Estimated by a model fitted to DFT

We ran surrogate r2SCAN+rVV10 on RuAl(110) on TaN-ended Ta2N(11−21) (ε-Fe2N structure) (remark: this method has passed no lab check, and failed one on pairs that react) and found that its work of separation (WoS) is 4.36 J/m2.
We ran surrogate r2SCAN+rVV10 on a film of tetragonal CuInSe2 (103) on tetragonal Cu2CdSnS4 (103) and found that its work of interfacial separation is 1.34 J/m2.
We ran surrogate r2SCAN+rVV10 on a film of orthorhombic PdSe2 (001) on tetragonal AgGaS2 (101) and found that its work of interfacial separation is 0.4 J/m2.
When CuAl2-type Ni2B (112) covered by Sr (111) is calculated with surrogate r2SCAN+rVV10 (remark: this method has passed no lab check, and failed one on pairs that react), the work of separation (WoS) is 2.64 J/m2.